Estimates for ideal, clean interfaces

hcp lutetium(10-10) on trigonal MgAl2C2(0001) | estimated r2SCAN+rVV10 (remark: this method failed a lab check: work of separation) | work of separation W_sep 2.2 J/m²
orthorhombic vanadium monoboride (001) on titanium disilicide (001) [Cmcm] | estimated r2SCAN+rVV10 | work of separation W_sep 4.2 J/m²
P63/mmc SrCuAs(11-20) on Fm-3m PbF2(111) | estimated r2SCAN+rVV10 | work of separation W_sep 1 J/m²
TiN(001) on CaTiO3(001) (orthorhombic perovskite structure) | estimated r2SCAN+rVV10 (remark: this method failed a lab check: a work of adhesion's change between two substrates) | work of separation W_sep 1.3 J/m²